Calculated results with some random noise added

The (O_i + Zr_Hf) complex in ferroelectric orthorhombic hafnium oxide was studied in approximate HSE06 hybrid DFT, where its transition level above valence band (0/-2) equals 2.87 eV.